a-Se₄₇As₂₂Te₁₈Ge₁₃
functional: ML-r2SCAN+D3
remark: a learned potential made the glass
formation energy: -0.04 eV/atom

Pm-3n Nb3Sn(111) on P6/mmm ScB2(0001)
functional: ML-r2SCAN+rVV10
remark: this method failed a lab check
work of separation: 5.54 J/m²

tetragonal Mn₇Cu₂Ir₉Pd₆Pt (I4/mmm)
functional: ML-r2SCAN
plasma frequency: 3.37 eV

trigonal silicon(IV) oxide (SiO₂) (P3₂21), Cr-for-Si substitution (Cr_Si)
functional: ML-HSE06
remark: further charges may be stable
transition level above valence band (+1/0): 1.54 eV

orthorhombic iridium calcium sulfide Ir₂CaS₅ (Cmcm)
functional: ML-r2SCAN+rVV10
plasma frequency: 1.84 eV

rhombohedral Ba-Sr-Ca compound Ba₄Sr₈Ca (R-3m), (0001) surface plane
functional: ML-RPBE
adsorption energy of H by RPBE: -0.57 eV

hexagonal Sr-Pd-Pt compound SrPd₂Pt₃ (P6/mmm)
functional: ML-PBEsol
shear modulus: 75 GPa

Be27PoTe26 (R-3c)
functional: ML-r2SCAN
predicted band gap: 1.96 eV

rhombohedral Sc-Cd-Sn-Ir compound Sc₁₀CdSnIr₆ (R3m)
functional: ML-r2SCAN+rVV10
bulk modulus: 124 GPa

triclinic Ge₂₀H₁₈N₄O₄ (P-1)
functional: ML-r2SCAN+rVV10
mean electron effective mass: 1.09 electron masses

orthorhombic yttrium titanium oxide Y₂TiO₅ (Pnma), N-for-O substitution (N_O)
functional: ML-HSE06
remark: further charges may be stable
transition level above valence band (0/-1): 2.12 eV

cubic praseodymium uranium nitride Pr₇UN₈ (Fm-3m), (110) surface plane
functional: ML-r2SCAN
surface energy: 1.31 J/m²

MgPd (110)/cubic C (111), coincidence cell 2
functional: ML-r2SCAN+rVV10 with HSE06 band edges
remark: this method failed a lab check
electron barrier: 4.30 eV

In0.1875Ga0.8125As/In0.375Al0.0625Ga0.5625As0.625P0.375 on GaAs(001)
functional: ML-HSE06 + SOC
remark: this method failed a lab check
hole barrier from the first layer into the second: 0.18 eV

monoclinic Ti₁₅C₈In (Cm)
functional: ML-r2SCAN
shear modulus: 81 GPa

orthorhombic ZrVSi₈Ni₂Mo₂ (Fmmm)
functional: ML-PBEsol
resistivity at 300 K: 49 μΩ cm